Surrogate-model predictions

theta-Al2O3 [C2/m], C on Al's site next to Ti on Al's site | ML-estimated HSE06 hybrid DFT | pair binding energy (energy released on pairing) for C_Al⁺¹ + Ti_Al⁺¹ -> (C_Al–Ti_Al)⁺²: 0.06 eV
baddeleyite-type hafnium oxide, P-Si pair (PO–SiHf) | surrogate HSE06 hybrid DFT | pair binding energy (energy released on pairing) for P_O⁻¹ + Si_Hf⁻² -> (P_O–Si_Hf)⁻³: 0.36 eV
β-Si3N4 [P63/m], O on N's site next to Te on N's site | ML-HSE06 hybrid DFT | pair binding energy (energy released on pairing) for O_N⁻¹ + Te_N⁺¹ -> (O_N–Te_N)⁰: 1.49 eV
alpha-quartz silica, Zr-on-Si substitution neighboring a vanadium interstitial defect | surrogate HSE06 hybrid DFT | pair binding energy (energy released on pairing) for Zr_Si⁰ + vanadiumᵢ⁺² -> (Zr_Si–vanadiumᵢ)⁺²: 0.3 eV
wurtzite zinc oxide, Hf-Li pair (HfZn–LiZn) | ML-HSE06 hybrid DFT | pair binding energy (energy released on pairing) for neutral pair from neutral constituents: 3.51 eV
wurtzite gallium nitride [P6₃mc], C-N pair (C_N–Nᵢ) | ML-predicted HSE06 hybrid DFT | pair binding energy (energy released on pairing) for neutral pair from neutral constituents: 2.59 eV
4H-silicon carbide, C-Co pair (Cᵢ–Coᵢ) | surrogate HSE06 hybrid DFT | pair binding energy (energy released on pairing) for Cᵢ⁰ + Coᵢ⁰ -> (Cᵢ–Coᵢ)⁰: 2.3 eV
alpha-germanium, As-Cd pair (AsGe–CdGe) | ML-predicted HSE06 hybrid DFT | pair binding energy (energy released on pairing) for Fermi level at the conduction band minimum: 0.96 eV